Within ML-r²SCAN, UPdSb2 (space group I4/mmm) is found to have a transport spin polarization of -35 %.
Within ML-r²SCAN, Sr2CuTaS5 (space group Cmc21) is found to have a transport spin polarization of 13 %.
Within ML-r²SCAN, RhNi7 (space group Fm-3m) is found to have a transport spin polarization of 25 %.
Within ML-r2SCAN+U, AgNiO4 (space group P-1) is found to have a transport spin polarization of 84 %.
Within ML-r²SCAN, SbV5Se8 (space group C2/m) is found to have a transport spin polarization of 86 %.
Pt2Mo3 (space group Fdd2) was studied in ML-r²SCAN, where its transport spin polarization equals 0 %.
PdNi12Ga2Al (space group Cm) was studied in ML-r²SCAN, where its transport spin polarization equals 53 %.
Within ML-r²SCAN, CuNi4Ba (space group Cmmm) is found to have a transport spin polarization of 26 %.